Estimates for ideal, clean interfaces

Compound	Functional	Remark	Result
P63/mmc Zr(0001) on Pnma LaLuO3(100)	ML-r2SCAN+rVV10	this method failed a lab check: work of separation	work of interfacial separation 2.2 J/m2
R-3m Bi2Te3(0001) on R-3m RbHoO2(10-14)	ML-r2SCAN+rVV10	-	work of interfacial separation 0.4 J/m2
NiAl(110) (Pm3̄m)/PbBi₂S₄(001) (Pnma)	ML-r2SCAN+rVV10	this method failed a lab check: work of separation	work of interfacial separation 1.5 J/m2
YMg(110) (Pm3̄m)/MgS(100) (Fm3̄m)	ML-r2SCAN+rVV10	this method failed a lab check: work of separation	work of interfacial separation 1 J/m2
I4/m Ta4N5(100) on P-3m1 SrMg2Sb2(0001)	ML-r2SCAN+rVV10	this method failed a lab check: work of separation	work of interfacial separation 1.3 J/m2
Ir(100) (Fm3̄m)/AgLaOS(102) (P4/nmm)	ML-r2SCAN+rVV10	this method failed a lab check: work of separation	work of interfacial separation 2 J/m2
Ti₃AlC(100) (Pm3̄m)/RuAl(100) (Pm3̄m)	ML-r2SCAN+rVV10	-	work of interfacial separation 7.3 J/m2
Sm₂O₂Te(103) (I4/mmm)/TlBiTe₂(0001) (R3̄m)	ML-r2SCAN+rVV10	-	work of interfacial separation 0.3 J/m2
PdCoO₂(011̄5) (R3̄m)/SrCaGe(001) (Pnma)	ML-r2SCAN+rVV10	this method failed a lab check: work of separation	work of interfacial separation 2.4 J/m2
P4/mcc NbTe4(100) on P-4m2 InGaSb2(100) [zincblende (110)]	ML-r2SCAN+rVV10	this method failed a lab check: work of separation	work of interfacial separation 0.4 J/m2
Cr₃C₂(001) (Pnma)/Sr₂Sn(001) (Pnma)	ML-r2SCAN+rVV10	this method failed a lab check: work of separation	work of interfacial separation 2 J/m2
P-6m2 LiPd(10-10) on P21/c Ca3WO6(010)	ML-r2SCAN+rVV10	this method failed a lab check: work of separation	work of interfacial separation 1.5 J/m2
PtTe₂(0001) (P3̄m1)/BiSe₂(101̄) (C2/m)	ML-r2SCAN+rVV10	this method failed a lab check: work of separation	work of interfacial separation 0.4 J/m2
P63/mmc Zr(0001) on R-3m YOF(0001)	ML-r2SCAN+rVV10	this method failed a lab check: work of separation	work of interfacial separation 0.8 J/m2
Ce(001) coating on Ca-terminated orthorhombic perovskite-type CaTiO₃(010)	ML-r2SCAN+rVV10	this method failed a lab check: a work of adhesion's change between two substrates	work of separation (WoS) 1.3 J/m2
ScSi(111) (Cmcm)/ThP(100) (Fm3̄m)	ML-r2SCAN+rVV10	-	work of interfacial separation 1.6 J/m2
Ag₂F(101̄0) (P3̄m1)/GaAs(110) (F4̄3m)	ML-r2SCAN+rVV10	this method failed a lab check: work of separation	work of interfacial separation 1.5 J/m2
Pt₂Te₃(0001) (R3̄m)/Nb₅Se₄(100) (I4/m)	ML-r2SCAN+rVV10	-	work of interfacial separation 0.2 J/m2
Hf(0001) (P6₃/mmc)/SrRuO₃(100) (Pnma)	ML-r2SCAN+rVV10	-	work of interfacial separation 4.6 J/m2
Be(0001) coating on scheelite-type PbWO₄(001)	ML-r2SCAN+rVV10	this method failed a lab check: a work of adhesion's change between two substrates	work of separation (WoS) 0.6 J/m2
Ru(0001) on Al2O3(0001) (corundum structure)	ML-r2SCAN+rVV10	this method failed a lab check: a work of adhesion's change between two substrates	work of separation (WoS) 1.2 J/m2
CaTe(100) (Fm3̄m)/BeO(112̄0) (P6₃mc)	ML-r2SCAN+rVV10	-	work of interfacial separation 0.4 J/m2
Ru₂B₃(101̄0) (P6₃/mmc)/InP(110) (F4̄3m)	ML-r2SCAN+rVV10	this method failed a lab check: work of separation	work of interfacial separation 2 J/m2
Imm2 Cu2GeTe3(010) on Pnma LaLuO3(100)	ML-r2SCAN+rVV10	this method failed a lab check: work of separation	work of interfacial separation 1 J/m2